Estimates, from a fitted model

For each compound: ML-estimated band gap E_g [eV]; ML-estimated atomic volume [Å³]; ML-estimated Debye temperature [K]
TeCd3P3: 1.18, 25.0, 224
VBaAgO4: 2.76, 15.68, 263
RbAs2: 1.19, 33.4, 159
Bi4Sr3S9: 1.08, 26.0, 222
Pnma Ba3GeGa2O8: 4.58, 16.22, 341
NaTiAsO5: 3.34, 12.59, 496
In5Y3S12: 1.83, 22.4, 283
La2SeO6: 4.61, 14.36, 373
PbBi0.2Sb1.8Te4: 0.23, 32.2, 165
CaBa2SeO6: 3.79, 13.98, 449
ZnLaCsS3: 3.54, 28.8, 204
P4/nmm SmMgPO: 2.23, 17.87, 415
ZnNaTbAs2: 1.06, 22.6, 277
Sr1.5Ba0.5NiMoO6: 2.08, 12.54, 430
Rb3PW3O13: 3.34, 15.42, 288
Ni2SbN3: 1.11, 11.05, 455
Ga0.2In0.8PS4: 3.24, 24.0, 235
YTeCoO: 0.82, 18.36, 238
MnO0.15Te0.85: 1.59, 25.2, 183
K2SiSe3: 2.75, 30.7, 171
Fm-3m Na0.2K0.8F: 10.34, 17.70, 349
SnBaB2O6: 4.70, 12.63, 410
Li2AgPSe4: 2.15, 22.8, 202
GeP2Sr: 1.62, 23.9, 289